README: all listed values are machine-learned estimates of what the stated method would give and should not be cited as calculations or measurements. Some random noise has been added.

Turning to 1L WS2 with Sr substituting for W sitting right next to a single O atom replacing S, the surrogate HSE06 hybrid DFT binding energy (energy released when two neutral defects form a neutral pair) amounts to about 1.3 eV.
For a system consisting of the B–Sr complex (Bᵢ–Sr_{Si}) in zircon-type HfSiO₄, the surrogate HSE06 hybrid DFT E_b (energy cost of separating the pair) for neutral pair from neutral constituents is 9.47 eV.
The predicted binding energy (positive if they attract) (between neutral defects) for a vacancy of Zr next to interstitial Fe in ZrSiO4 (I41/amd), using surrogate HSE06 hybrid DFT, is 10.27 eV.
The surrogate HSE06 hybrid DFT number for the E$_{bind}$ for neutral defects (positive if bound) of the vacancy-arsenic pair ($\mathrm{Va_{Ga}}$–$\mathrm{As_{P}}$) in Ga1 P1 is about 0.5 eV.
Our surrogate HSE06 hybrid DFT estimate of the binding energy (positive if they attract) (between neutral defects) for a defect pair of Mn incorporated on the Zr sublattice and S incorporated on the O sublattice in monoclinic ZrO2 is about 1.85 eV.
The association energy (neutral defects, > 0 is attractive) that surrogate HSE06 hybrid DFT assigns to the complex formed by a Ni-on-B substitution and an interstitial Fe atom (Ni<sub>B</sub>–Fe<sub>i</sub>) in zinc-blende boron nitride is about 2.1 eV.
Surrogate HSE06 hybrid DFT predicts the binding energy (positive if they attract) (between neutral defects) for a H–As defect pair (HO–AsAl) in rhombohedral perovskite LaAlO3 to be 3.1 eV.
The predicted Eb (neutral defects, > 0 is attractive) for the sulfur–zirconium complex (S_O–Zr_Si) in alpha-quartz silicon(IV) oxide, using surrogate HSE06 hybrid DFT, is 0.5 eV.
Result for In on Hf's site next to Si on O's site in monoclinic HfO2 (P21/c), surrogate HSE06 hybrid DFT level, binding energy Eb (positive if bound) for neutral pair from neutral constituents: 1.5 eV.
This section concerns interstitial H next to interstitial Sc in HfSiO4 (I41/amd), whose pairing energy (neutral pair from neutral constituents, > 0 is attractive) in surrogate HSE06 hybrid DFT is about 1.2 eV.
With surrogate HSE06 hybrid DFT, the binding energy (positive if they attract) (between neutral defects) for Ti on Be's site next to interstitial Pd in wurtzite BeO (P63mc) is 2.1 eV.
Method: surrogate HSE06 hybrid DFT; property: complex binding energy (isolated defects minus complex) for neutral defects; structure: Sr on Ge's site next to Ta on Ge's site in rutile GeO2 (P42/mnm); value: 3.8 eV.
Going by surrogate HSE06 hybrid DFT, the E_bind for neutral defects (isolated defects minus complex) for manganese replacing yttrium adjacent to cadmium replacing yttrium in cubic Y2O3 should be about 1.0 eV.
The surrogate HSE06 hybrid DFT functional places the complex binding energy (neutral defects, energy released on pairing) for Se_O–V_O in alpha-quartz SiO2 at about 0.2 eV.
In surrogate HSE06 hybrid DFT, the association energy (positive = bound) for neutral pair from neutral constituents associated with Ca on Cd's site next to F on Te's site in zinc-blende CdTe (F-43m) is about 1.4 eV.
Question: For Ta on Ga's site next to interstitial Ag in CuAu-I ordered InGaAs2 (P-4m2, an ordered alloy), what is the complex binding energy for neutral pair from neutral constituents (positive if bound) in surrogate HSE06 hybrid DFT? Answer: about 0.86 eV.
